Learned estimates of DFT results for real and hypothetical materials (not first-principles results).

When tetragonal Cu$_{2}$Hf$_{2}$Zn(101) surface [No. 136] is calculated with ML-RPBE, the energy of nitrogen adsorption with the revised Perdew–Burke–Ernzerhof (RPBE) functional is -2.29 eV.
We ran ML-RPBE on the (111) surface of SrGa6 [Pm-3m] and found that its energy of sulfur adsorption with the revised Perdew–Burke–Ernzerhof (RPBE) functional is -0.99 eV.
We ran an ML model of the study of adsorption in HSE06 (starting from r2SCAN+rVV10's structures) on the (001) surface of ZrPdS [P4/nmm] and found that its O adsorption energy (HSE06) is 1.22 eV.
We ran an ML model of the study of adsorption in HSE06 (starting from r2SCAN+rVV10's structures) on tetragonal CdMg$_{2}$P$_{2}$(111) surface [No. 122] and found that its H adsorption energy (HSE06) is 0.48 eV.
When the (001) surface of SrCa4Zn5 [P4/mmm] is calculated with an ML model of the study of adsorption in HSE06 (starting from r2SCAN's structures), the O adsorption energy (HSE06) is -1.79 eV.
When tetragonal Ag$_{4}$Al$_{2}$Ca(100) surface [No. 139] is calculated with ML-RPBE, the energy of hydrogen adsorption with the revised Perdew–Burke–Ernzerhof (RPBE) functional is -0.13 eV.
When hexagonal Ir$_{14}$PbSb$_{14}$Sn$_{7}$Zr$_{9}$(11-22) surface [No. 188] is calculated with an ML model of the study of adsorption in HSE06 (starting from r2SCAN's structures), the H adsorption energy (HSE06) is -0.82 eV.
We ran an ML model of the study of adsorption in HSE06 (starting from r2SCAN's structures) on the (20-1) surface of La2O3 [C2/m] and found that its H adsorption energy (HSE06) is 1.04 eV.
We ran ML-BEEF-vdW, on RPBE's structures on monoclinic AlBiGe(101) surface [No. 6] and found that its E$_{ads}$(H) from BEEF-vdW is -0.08 eV.
When monoclinic CP$_{2}$Si$_{3}$V$_{6}$Yb(010) surface [No. 12] is calculated with ML-BEEF-vdW, on RPBE's structures, the BEEF-vdW-computed energy of adsorption for OH is -1.59 eV.
When the (11-20) surface of Sc3Ti9Cr2As7 [R3m] is calculated with ML-RPBE, the energy of hydrogen adsorption with the revised Perdew–Burke–Ernzerhof (RPBE) functional is -1.10 eV.
We ran ML-RPBE on orthorhombic AsNaPtS$_{2}$(010) surface [No. 29] and found that its E$_{ads}$ of CO (RPBE) is -0.27 eV.
We ran ML-RPBE on cubic GeV$_{3}$(110) surface [No. 223] and found that its energy of nitrogen adsorption with the revised Perdew–Burke–Ernzerhof (RPBE) functional is -2.39 eV.
We ran an ML model of the study of adsorption in HSE06 (starting from r2SCAN's structures) on hexagonal FeSTa$_{2}$(10-10) surface [No. 194] and found that its N adsorption energy (HSE06) is -1.86 eV.
We ran ML-DFT-r2SCAN on tetragonal Al$_{4}$AsC$_{3}$Sm(112) surface [No. 115] and found that its r2SCAN-calculated nitrogen adsorption energy ΔE_N is -0.81 eV.
When orthorhombic Fe$_{4}$Ge$_{4}$Hf$_{3}$(121) surface [No. 71] is calculated with ML-RPBE, the energy of nitrogen adsorption with the revised Perdew–Burke–Ernzerhof (RPBE) functional is -1.04 eV.